Estimated by a model fitted to DFT

## zinc-blende SiGe (space group F-43m), S on Ge's site next to Si on Ge's site, an ordered alloy
ML-estimated HSE results
binding energy E_b (neutral pair from neutral constituents, isolated defects minus complex): 0.28 eV

## zincblende AsGa (space group F4̄3m), Zn-on-Ga substitution neighboring a Cd-on-Ga substitution
ML-estimated HSE results
binding energy E_b (neutral pair from neutral constituents, isolated defects minus complex): -0.02 eV